Mo (110)/Pt₂Si (101) | ML-r2SCAN+rVV10 (remark: this method failed a lab check) | interfacial cleavage energy 3.82 J m-2
Ca (111)/InTaO₄ (010) | ML-r2SCAN+rVV10 (remark: this method failed a lab check) | interfacial cleavage energy 2.45 J m-2
Zr (0001)/Al-ended LiAlO₂ (101) | ML-r2SCAN+rVV10 (remark: this method failed a lab check) | interfacial cleavage energy 2.42 J m-2
Rh (001)/Al-ended Ti₂AlN (0001) | ML-r2SCAN+rVV10 (remark: this method failed a lab check) | interfacial cleavage energy 5.47 J m-2
Os (0001)/WSi₂ (001) | ML-r2SCAN+rVV10 (remark: this method failed a lab check) | interfacial cleavage energy 4.83 J m-2
Co (0001)/NbB (111) | ML-r2SCAN+rVV10 (remark: this method failed a lab check) | interfacial cleavage energy 4.47 J m-2
AgMg(110) on Li3PO4(110) (lithiophosphate structure) | ML-r2SCAN+rVV10 (remark: this method failed a lab check) | interfacial cleavage energy 0.46 J m-2
Be (0001)/Ti₂N (110) | ML-r2SCAN+rVV10 (remark: this method failed a lab check) | interfacial cleavage energy 3.19 J m-2
Cr (110)/RuO₂ (110) | ML-r2SCAN+rVV10 (remark: this method failed a lab check) | interfacial cleavage energy 3.93 J m-2
Al (111)/Li₂O (111) | ML-r2SCAN+rVV10 (remark: this method failed a lab check) | interfacial cleavage energy 0.43 J m-2
CuAu(101) on Ca-ended CaSnO3(010) (orthorhombic perovskite structure) | ML-r2SCAN+rVV10 (remark: this method failed a lab check) | interfacial cleavage energy 0.90 J m-2
Sb (0001)/OsB₂ (210) | ML-r2SCAN+rVV10 (remark: this method failed a lab check) | interfacial cleavage energy 1.20 J m-2
Hf(0001) on CaWO4(001) (scheelite structure) | ML-r2SCAN+rVV10 (remark: this method failed a lab check) | interfacial cleavage energy 2.30 J m-2
Pt(001) on Si-ended La2SiO5(010) (X1 oxyorthosilicate structure) | ML-r2SCAN+rVV10 (remark: this method failed a lab check) | interfacial cleavage energy 1.10 J m-2
Ru (0001)/Ta-ended Ta₂N (101̄1) | ML-r2SCAN+rVV10 (remark: this method failed a lab check) | interfacial cleavage energy 5.32 J m-2
Bi (0001)/MgTiO₃ (101̄4) | ML-r2SCAN+rVV10 (remark: this method failed a lab check) | interfacial cleavage energy 0.34 J m-2